Estimated by a model fitted to DFT

According to estimated HSE06 hybrid DFT, the (Be_Ga + W_Ga) complex in β-gallia (remark: shallow levels aren't counted) has a (+/0) CTL above the VBM of 2.85 eV.

According to ML-estimated HSE06 hybrid DFT, the (Zn_Al + O_i) complex in sapphire (aluminium oxide) (remark: shallow levels aren't counted) has a (0/-) CTL above the VBM of 1.93 eV.

At the ML-estimated HSE06 hybrid DFT level, the (C_O + C_i) complex in alpha-quartz silicon dioxide in P3_221 shows a complex binding energy for Fermi level at the conduction band minimum (positive = bound) of -1.51 eV.

At the surrogate HSE06 hybrid DFT level, Nb on Zn's site next to Sr on Zn's site in wurtzite ZnO in P63mc (remark: shallow levels aren't counted) shows a (2+/+) CTL above the VBM of 2.04 eV.

According to ML-estimated HSE06 hybrid DFT, C on O's site next to Na on Hf's site in monoclinic HfO2 in P21/c has a complex binding energy for Fermi level at the conduction band minimum (positive = bound) of -2.05 eV.

According to ML-HSE06 hybrid DFT, the (S_O + Ti_Hf) complex in HZO in Pc (ordered alloy phase) (remark: shallow levels aren't counted) has a (2+/0) CTL above the VBM of 2.2 eV.

According to ML-estimated HSE06 hybrid DFT, the (Cd_Zr + Se_O) complex in monoclinic zirconium oxide (remark: shallow levels aren't counted) has a (2+/0) CTL above the VBM of 1.55 eV.

According to estimated HSE06 hybrid DFT, the (Br_O + Li_Sn) complex in tetragonal rutile stannic oxide (remark: shallow levels aren't counted) has a (0/-) CTL below the CBM of 1.17 eV.

At the ML-HSE06 hybrid DFT level, the (Ag_Si + Ga_Si) complex in β-silicon nitride (remark: shallow levels aren't counted) shows a (+/0) CTL above the VBM of 0.03 eV.

At the ML-predicted HSE06 hybrid DFT level, the (Te_Si + V_C) complex in 4H-silicon carbide (remark: shallow levels aren't counted) shows a (2+/+) CTL below the CBM of 1.9 eV.

At the estimated HSE06 hybrid DFT level, the (Al_Si + Au_Si) complex in silicon-I (remark: shallow levels aren't counted) shows a (+/0) CTL above the VBM of 0.13 eV.

At the ML-estimated r2SCAN meta-GGA level, V_Be-mediated Ti_Be diffusion in wurtzite beryllia (q=0) shows a migration barrier of 2.4 eV.

According to ML-HSE06 hybrid DFT, Ga on Ge's site next to Zn on Ge's site in diamond-cubic Ge in Fd-3m has a complex binding energy for Fermi level at the valence band maximum (positive = bound) of -0.11 eV.

At the estimated HSE06 hybrid DFT level, the (K_B + Li_B) complex in boron nitride in F-43m shows a complex binding energy for K_B× + Li_B× -> (K_B-Li_B)× (positive = bound) of 3.35 eV.

According to ML-predicted HSE06 hybrid DFT, diffusion of interstitial bromine in zircon-type hafnium orthosilicate (q=+3) has a migration barrier of 1.2 eV.

According to surrogate HSE06 hybrid DFT, the (Ga_As + Mg_Ga) complex in zinc-blende gallium(III) arsenide (remark: shallow levels aren't counted) has a (+/0) CTL above the VBM of 0.13 eV.

At the surrogate HSE06 hybrid DFT level, the (As_N + C_N) complex in 2H-aluminum nitride shows a complex binding energy for Fermi level at the valence band maximum (positive = bound) of 0.57 eV.

According to surrogate r2SCAN meta-GGA, diffusion of interstitial nitrogen in zinc-blende gallium(III) phosphide (q=-3) has a migration barrier of 1.53 eV.

At the surrogate HSE06 hybrid DFT level, the (I_N + V_Ga) complex in wurtzite gallium(III) nitride shows a complex binding energy for I_N•• + V_Ga× -> (I_N-V_Ga)•• (positive = bound) of 3.5 eV.

According to ML-HSE06 hybrid DFT, diffusion of interstitial silicon in cuprite dicopper oxide (q=0) has a migration barrier of 0.69 eV.

According to ML-predicted HSE06 hybrid DFT, the (As_F + Cu_i) complex in fluorite calcium fluoride (remark: shallow levels aren't counted) has a (3+/2+) CTL above the VBM of 2.79 eV.

At the ML-estimated HSE06 hybrid DFT level, the (V_O + Cl_i) complex in rock-salt magnesia shows a complex binding energy for V_O× + Cl_i× -> (V_O-Cl_i)× (positive = bound) of 1.91 eV.

According to surrogate HSE06 hybrid DFT, the (Ga_P + Fe_i) complex in zinc-blende indium(III) phosphide in F-43m (remark: shallow levels aren't counted) has a (+/0) CTL above the VBM of 0.48 eV.

At the surrogate HSE06 hybrid DFT level, Nb on Mo's site next to Zn on Mo's site in 2H-MoS2 in P63/mmc shows a complex binding energy for Nb_Mo′ + Zn_Mo′′ -> (Nb_Mo-Zn_Mo)′′′ (positive = bound) of -0.9 eV.